| Crystal | Space group | Functional | Bulk modulus B [GPa] |
|---|---|---|---|
| Fe₃Ru₂Nb₃ | P3 | ML-r²SCAN | 208 |